Output of a DFT surrogate for real and hypothetical materials (not simulated directly)

ML-DFT-HSE06 gives C₄H₅TbN₂O₇S in P1̄ (remark: 4f levels left out) a predicted lowest direct bandgap of 4.42 eV. ML-DFT-HSE06 gives FrK₂GaP₇ in P1 a predicted SOC-corrected minimum direct gap of 2.18 eV. ML-r2SCAN+rVV10 predicts that Fr₂RbAmCl₆ in Fm3̄m has a formation energy E_f calculated with spin–orbit coupling (SOC) of -2.34 eV/atom. ML-DFT-r2SCAN predicts that Ti₃Mg₂Au₄ in Amm2 has an imaginary part of the interband dielectric function at 0.75 eV of 45.2.